* KO<sub>2</sub> [Pm-3m], temperature: 300 K: ML-r²SCAN τ<sub>median</sub> of heat-conducting phonons 1.83 ps
* Mg<sub>3</sub>Te<sub>2</sub>S [Immm], temperature: 300 K: ML-r²SCAN τ<sub>median</sub> of heat-conducting phonons 13.6 ps
* Tl2B2TeSe6 [P-1], at 300 K: ML-r2SCAN+rVV10 τ<sub>median</sub> of heat-conducting phonons 2.82 ps
* Li<sub>14</sub>Be<sub>2</sub>O<sub>9</sub> [P-3], temperature: 300 K: ML-r²SCAN τ<sub>median</sub> of heat-conducting phonons 4.2 ps